Surrogate-model predictions for known or invented materials:

Q: What does ML-r²SCAN+U give for Ga3Si2GeMo3S18 [P4bm]?
A: The m_h is 6.9 mₑ.

Q: What does ML-r2SCAN meta-GGA give for RhAsS [#29]?
A: The m_h is 0.57 mₑ.

Q: What does ML-r2SCAN meta-GGA give for Rb2KHfOF5 [#107]?
A: The m_h is 3.9 mₑ.

Q: What does ML-r2SCAN meta-GGA give for Cd2CaAlO4F [#69]?
A: The m_h is 1.54 mₑ.

Q: What does ML-r²SCAN+U give for Ti11O18 [#1]?
A: The m_h is 15.7 mₑ.

Task: estimate the ML-r²SCAN+U result for BaNd2CuO5 [#62].
Answer: m_h 13.9 mₑ

Q: What does ML-r2SCAN meta-GGA give for Sr2Sc2O5 [#74]?
A: The m_h is 1.36 mₑ.

Q: What does ML-r2SCAN meta-GGA give for SnGePb2Br4O2 [#59]?
A: The m_h is 1.36 mₑ.